Rough figures, taken from calculations and perturbed at random.

For the E_bind ((V(Si)–H(i))^-3 formed from V(Si)^-2 + H(i)^-1, energy released on pairing) of a vacancy of Si next to interstitial H in zinc-blende SiGe (F-43m, an ordered alloy), approximate DFT (r2SCAN) yields 1.5 eV.
The entry for the Si/amorphous Ti0.50Si0.50 interface (sample 16) with B in place of Si at site 2 of layer 2 (neighboring atoms: 1 Ti and 3 Si) records the approximate r2SCAN (VASP, relaxed, k points: 4) segregation energy with respect to a bulk site as about -0.41 eV.
In this work, the unrelaxed work of separation for crystalline AlV on amorphous Al2O3, with 4.5 O/nm² at the interface (remark: a learned potential made the glass) at the approximate DFT (r2SCAN) level is about 2.26 J/m².
The approximate r2SCAN with HSE06 band edges data give the Schottky barrier to the valence band for the Y3Si5/Si(100) interface, with Sn segregation (remark: this method failed its lab check) as about 0.24 eV.
Within the approximate hybrid DFT (HSE06) approximation, the impurity energy in bulk GaAs relative to bulk germanium for O as an interstitial at the interface of GaAs on Ge(001) (1.55×10¹⁴ per cm²) (remark: a nearly equal site gives another shift) takes the value about 0.4 eV.
What does approximate HSE06 with spin–orbit coupling give for the conduction band offset E_c(Si) − E_c(Si0.4375Ge0.5Sn0.0625) of the interface of Si0.4375Ge0.5Sn0.0625 with Si on a (001) Si0.75Ge0.25 substrate? -0.19 eV.
Approximate hybrid DFT (HSE06) | the Si-on-Si0.75Ge0.25(001) heterojunction with Bi incorporated on an interfacial Ge or Si lattice site (1.66·10¹⁴ at./cm²) (remark: the alloy is an ordered stand-in) | relative energy (substituting for Ge in atomic layer 3 of Si0.75Ge0.25, vs. main interface site) | -0.02 eV
The entry for a Zn atom occupying a Sn lattice site paired with a Nb atom occupying a Sn lattice site in rutile SnO2 (remark: the host may rearrange around Zn_Sn(+2)) records the approximate hybrid DFT (HSE06) E_bind (Fermi energy at the valence band edge, energy released on pairing) as 0.11 eV.
Within the approximate DFT (r2SCAN) approximation, the diffusion activation energy for vacancy-assisted diffusion of substitutional Cu on Rh sites in Rh (Fm-3m, fcc) takes the value about 3.9 eV.
We consider Mg on Hf's site next to Y on Hf's site in HfZrO4 (Pc, an ordered alloy) (remark: Mg_Hf–Y_Hf can rearrange into a lower defect; the host may rearrange around Mg_Hf(0)), for which the approximate hybrid DFT (HSE06) E_bind (neutral defects, energy released on pairing) is about 1.62 eV.
Checked the approximate DFT (r2SCAN) double donor level (+2/+1) above E_v for the vacancy in diamond cubic Si and got about -0.1 eV.
System: an Al atom occupying a Sn lattice site paired with an Al atom occupying a Sn lattice site in rutile SnO2; functional: approximate hybrid DFT (HSE06); double acceptor level (−1/−2) below E_c: about 0.79 eV.
As for HfS2 on MoSTe (remark: unreliable, as it has next to no gap), the conduction band offset E_c(HfS2) − E_c(MoSTe) with approximate r2SCAN+rVV10 with HSE06 band edges comes out at about -1.1 eV.
